Surrogate-model predictions

Fm-3m ZrN(100) on P-3m1 SrMg2As2(0001) by ML-predicted r2SCAN+rVV10 (remark: this method failed a lab check: work of separation) → work of separation W_sep 0.98 J m⁻²